Surrogate-model predictions

Fm-3m Al (100) deposited on C2/m TaSb2 (20-1)
functional: surrogate r2SCAN+rVV10
work of separation (WoS): 1.5 J/m²

Fm-3m NdSe (100) deposited on Pnma MoO3 (100)
functional: surrogate r2SCAN+rVV10
remark: this method failed a lab check: work of separation
work of separation (WoS): 1.7 J/m²

I41/amd Sn (100) deposited on P-6m2 ZrTe (11-20)
functional: surrogate r2SCAN+rVV10
work of separation (WoS): 1.3 J/m²

Pbam Ru5Si3(010) on P63/mmc SrAgP(10-12)
functional: surrogate r2SCAN+rVV10
remark: this method failed a lab check: work of separation
work of separation (WoS): 2.4 J/m²

Fm-3m Co2MnSi(111) on R-3m Al4C3(0001)
functional: surrogate r2SCAN+rVV10
remark: this method failed a lab check: work of separation
work of separation (WoS): 2.2 J/m²

rutile-type SnO2 (110)/Ca (111) interface
functional: surrogate r2SCAN+rVV10
remark: this method failed a lab check: a work of adhesion's change between two substrates
interfacial cleavage energy: 3.2 J/m²

Fd-3m NdMg2 (110) deposited on Pca21 HfO2 (110)
functional: surrogate r2SCAN+rVV10
remark: this method failed a lab check: work of separation
work of separation (WoS): 2 J/m²

Pm-3m RuAl (111) deposited on Fm-3m ThN (100)
functional: surrogate r2SCAN+rVV10
work of separation (WoS): 3.8 J/m²

P4/mmm NbIr (110) deposited on Pnma NiGe (001)
functional: surrogate r2SCAN+rVV10
work of separation (WoS): 3.7 J/m²

P6/mmm ScB2 (11-20) deposited on Pm-3m PdCu3 (110)
functional: surrogate r2SCAN+rVV10
work of separation (WoS): 3.9 J/m²

Cmcm Hf3AlN (001) deposited on Im-3m Mo (111)
functional: surrogate r2SCAN+rVV10
work of separation (WoS): 3.8 J/m²

Pm-3n Mo3Si (100) deposited on Fd-3m Gd2Ti2O7 (110)
functional: surrogate r2SCAN+rVV10
remark: this method failed a lab check: work of separation
work of separation (WoS): 1.5 J/m²

P42/mnm RuIn3 (001) deposited on Pnma Sr3GeO (010)
functional: surrogate r2SCAN+rVV10
work of separation (WoS): 1.6 J/m²

Pm-3m TbMg (100) deposited on Fm-3m SrTe (100)
functional: surrogate r2SCAN+rVV10
remark: this method failed a lab check: work of separation
work of separation (WoS): 0.9 J/m²

Fd-3m Pd13Te3 (111) deposited on P63/mmc Sc2O2S (0001)
functional: surrogate r2SCAN+rVV10
remark: this method failed a lab check: work of separation
work of separation (WoS): 1 J/m²

Pnma Nb2C (100) deposited on P6/mmm NbAu2 (10-11)
functional: surrogate r2SCAN+rVV10
work of separation (WoS): 3.6 J/m²

P63/mmc AuSn (10-10) deposited on P4/mmm MnIr (110)
functional: surrogate r2SCAN+rVV10
work of separation (WoS): 2.7 J/m²

P-62m Pt2Ge (11-21) deposited on I4/mcm Ba3SiO5 (110)
functional: surrogate r2SCAN+rVV10
remark: this method failed a lab check: work of separation
work of separation (WoS): 1.6 J/m²

Pm-3m YPt3 (100) deposited on P21/m ZrTe3 (001)
functional: surrogate r2SCAN+rVV10
work of separation (WoS): 1.7 J/m²

Cmcm Fe3Al2Si4(010) on I4/mmm Nd2O2Te(103)
functional: surrogate r2SCAN+rVV10
remark: this method failed a lab check: work of separation
work of separation (WoS): 1.5 J/m²

Fd-3m Si (111) deposited on Cmcm La3TaO7 (110)
functional: surrogate r2SCAN+rVV10
work of separation (WoS): 1.8 J/m²

P6/mmm FeSn (0001) deposited on P-421m BaTe3 (101)
functional: surrogate r2SCAN+rVV10
remark: this method failed a lab check: work of separation
work of separation (WoS): 1.5 J/m²

I4/mmm La2BiO2(101) on Pm-3m PrHg(110)
functional: surrogate r2SCAN+rVV10
work of separation (WoS): 1.5 J/m²

P-3m1 ZrTe2 (0001) deposited on Pm-3m TbZn (110)
functional: surrogate r2SCAN+rVV10
work of separation (WoS): 1.4 J/m²